Machine-learning estimates, not calculations

compound, functional, remark, work of separation [J/m²]
hexagonal ThIr5(0001)/orthorhombic CsS(010) interface, estimated r2SCAN+rVV10, this method failed a lab check: work of separation, 1.49
I41/amd YVO4(100) on I41/amd ScVO4(100), estimated r2SCAN+rVV10, -, 1.55
Na(110) on top of Sr2TiO4(001), estimated r2SCAN+rVV10, this method failed a lab check: a work of adhesion's change between two substrates, 0.5
Pmmn Cu3Al(100) on F-43m CuBr(110), estimated r2SCAN+rVV10, this method failed a lab check: work of separation, 0.88
Al(001) on LiYF4(101) (scheelite structure), estimated r2SCAN+rVV10, this method failed a lab check: a work of adhesion's change between two substrates, 0.38
tetragonal MoO2(001)/monoclinic Ga4GeO8(001) interface, estimated r2SCAN+rVV10, this method failed a lab check: work of separation, 1.09
cubic Fe(110)/cubic CdS(110) interface, estimated r2SCAN+rVV10, this method failed a lab check: work of separation, 1.83
cubic Th(110)/orthorhombic NiB(110) interface, estimated r2SCAN+rVV10, -, 3.64
Li(110) on top of OsO2(101), estimated r2SCAN+rVV10, "this method has passed no lab check, and failed one on pairs that react", 2.86
I4/mmm MoSi2(001) on Fm-3m LiCl(100), estimated r2SCAN+rVV10, this method failed a lab check: work of separation, 0.31
La(111) on top of WO3(010), estimated r2SCAN+rVV10, this method failed a lab check: a work of adhesion's change between two substrates, 3.11
orthorhombic BiGaO3(100)/orthorhombic PtF4(010) interface, estimated r2SCAN+rVV10, -, 1.06
cubic VRh3(100)/tetragonal ZnGeP2(100) interface, estimated r2SCAN+rVV10, this method failed a lab check: work of separation, 3.18
hexagonal Cr2AlC(0001)/rhombohedral Al4C3(0001) interface, estimated r2SCAN+rVV10, this method failed a lab check: work of separation, 2.36
La(001) on BaO(001) (rock salt structure), estimated r2SCAN+rVV10, this method failed a lab check: a work of adhesion's change between two substrates, 0.99
hexagonal NbN(10-11)/rhombohedral Bi4Se3(0001) interface, estimated r2SCAN+rVV10, -, 2.55